Rough figures, taken from calculations and perturbed at random

approximate HSE06 run on ordered Hf₀.₅Zr₀.₅O₂ (Pc), pair made of aluminum at the hafnium position and silicon at the hafnium position, atomically ordered alloy (remark: some electrons of Al_Hf–Si_Hf(-3) may be the host's own) finished: (−/3−) transition level above the valence band = 5.11 eV
approximate HSE06 run on monoclinic HfO₂ (P2₁/c), pair made of sulfur at the oxygen position and an interstitial copper atom (remark: a level of S_O–Cu_i may be missing) finished: pairing energy (isolated defects minus complex) for neutral defects = 0.87 eV
approximate HSE06 run on alpha-Al₂O₃, pair made of magnesium at the aluminum position and titanium at the aluminum position finished: (0/−) acceptor level above the valence band = 4.47 eV
approximate HSE06 run on wurtzite AlN, pair made of yttrium at the aluminum position and a vacant aluminum site (remark: Y_Al–v_Al can rearrange into a lower defect; v_Al can rearrange into a lower defect) finished: pairing energy (isolated defects minus complex) for Y_Al (q = 0) + Va_Al (q = -3) ⇌ (Y_Al-Va_Al) (q = -3) = 0.26 eV
approximate HSE06 run on wurtzite GaN (P63mc), P on N's site next to Sn on Ga's site finished: pairing energy (isolated defects minus complex) for Fermi level at the conduction band minimum = -0.17 eV
approximate HSE06 run on cubic Y₂O₃ (Ia-3), pair made of aluminum at the yttrium position and an interstitial hydrogen atom finished: pairing energy (isolated defects minus complex) for Al_Y (q = 0) + Hᵢ (q = +1) ⇌ (Al_Y-Hᵢ) (q = +1) = 0.67 eV
approximate HSE06 run on monoclinic ZrO₂, pair made of aluminum at the zirconium position and lanthanum at the zirconium position (remark: the host may rearrange around Al_Zr–La_Zr(0)) finished: pairing energy (isolated defects minus complex) for neutral defects = 1.86 eV
approximate HSE06 run on 4H-SiC, pair made of titanium at the silicon position and an interstitial nitrogen atom (remark: Ti_Si–N_i can rearrange into a lower defect; N_i can rearrange into a lower defect) finished: pairing energy (isolated defects minus complex) for Fermi level in the middle of the gap = 1.16 eV